B4H14Li2O9Se4 (space group Pc) by ML-DFT-HSE06 → estimated bandgap energy 3.86 eV
BiCuSnTe<sub>3</sub> (space group P2<sub>1</sub>/m) by ML-r²SCAN+rVV10 → estimated bandgap energy 0.52 eV
PrMg<sub>8</sub>AlGa<sub>3</sub>Ge (space group P6<sub>3</sub>mc) by ML-DFT-r2SCAN → bulk modulus B 54 GPa
La<sub>2</sub>Ni<sub>4</sub>AgAs<sub>3</sub> (space group P1) by ML-DFT-r2SCAN → shear modulus 43.2 GPa
Bi8SbAs7S24 (space group P42/m) by ML-r²SCANh → heat of formation -0.29 eV per atom
Rb<sub>2</sub>CuP (space group Pnma), temperature: 300 K by ML-r²SCAN+rVV10 → isotope-pure lattice thermal conductivity (LTC) 0.91 W/m·K
LiLuO2 (space group Fdd2), (120) surface by ML-DFT-r2SCAN → VBM depth below vacuum 4.75 eV
InP(110)/Sc<sub>3</sub>RuC<sub>4</sub> interface by ML-DFT-r2SCAN → interfacial energy -0.29 J/m2
Ba2GaScSe5 (space group #36) by ML-r²SCAN+rVV10 → bulk modulus B 42.9 GPa
Mn<sub>6</sub>CrFeNi<sub>6</sub>Pd<sub>6</sub> (space group Cm) by ML-DFT-r2SCAN → estimated bandgap energy 0.00 eV
RbKMnS<sub>3</sub> (space group P-1), (001)-oriented surface by ML-DFT-r2SCAN → VBM depth below vacuum 3.89 eV
a-B<sub>0.8</sub>Ta<sub>0.2</sub>O<sub>1.7</sub> by ML-DFT-r2SCAN (remark: a learned potential made the glass) → static dielectric constant ε<sub>0</sub> 6.19